Estimated by a model fitted to DFT

* Pm-3m ScPt(110) on I4/mmm Ca4Bi2O(001): ML-estimated r2SCAN+rVV10 (remark: this method failed a lab check: work of separation) ideal work of separation 1.33 J/m²
* R-3m KTbS2(0001) on a Pnma LaAsTe(100) substrate: ML-estimated r2SCAN+rVV10 ideal work of separation 1.07 J/m²
* P21/m HfSe3(001) on a P42/mnm MgF2(110) substrate: ML-estimated r2SCAN+rVV10 ideal work of separation 0.22 J/m²
* Rh(111)/CaMoO4(001): ML-estimated r2SCAN+rVV10 (remark: this method failed a lab check: a work of adhesion's change between two substrates) ideal work of separation 1 J/m²
* P42/mnm IrO2(101) on an I4/mmm K2HgO2(110) substrate: ML-estimated r2SCAN+rVV10 (remark: this method failed a lab check: work of separation) ideal work of separation 1.39 J/m²
* Pm-3m PrCd(110) on an Ia-3 Ho2O3(110) substrate: ML-estimated r2SCAN+rVV10 (remark: this method failed a lab check: work of separation) ideal work of separation 1.97 J/m²
* CuZn(110)/Sr-terminated SrVO3(001): ML-estimated r2SCAN+rVV10 (remark: this method has passed no lab check, and failed one on pairs that react) ideal work of separation 0.96 J/m²
* W(110)/WB(110): ML-estimated r2SCAN+rVV10 (remark: this method has passed no lab check, and failed one on pairs that react) ideal work of separation 4.96 J/m²
* Fm-3m Co(100) on a Fdd2 Y3Ge5(011) substrate: ML-estimated r2SCAN+rVV10 ideal work of separation 3.36 J/m²
* Cmcm ScGe(001) on a Pmmn Cu3Al(100) substrate: ML-estimated r2SCAN+rVV10 ideal work of separation 2.13 J/m²
* Fd-3m SrPd2(110) on a Fm-3m K2Te(110) substrate: ML-estimated r2SCAN+rVV10 (remark: this method failed a lab check: work of separation) ideal work of separation 0.9 J/m²
* Pnma Ca2Si(011) on a Pca21 ZrO2(110) substrate: ML-estimated r2SCAN+rVV10 ideal work of separation 1.85 J/m²
* Pm-3m YbIn(111) on Fm-3m Pb(100): ML-estimated r2SCAN+rVV10 ideal work of separation 1.31 J/m²
* Pm-3m LaCd(110) on a P63/mmc V2AlC(0001) substrate: ML-estimated r2SCAN+rVV10 ideal work of separation 2.94 J/m²
* Fm-3m ErSb(100) on P63mc BeO(10-10): ML-estimated r2SCAN+rVV10 (remark: this method failed a lab check: work of separation) ideal work of separation 0.93 J/m²
* Pm-3m ScPt(111) on Pm-3n Mo3Ga(111): ML-estimated r2SCAN+rVV10 ideal work of separation 3.63 J/m²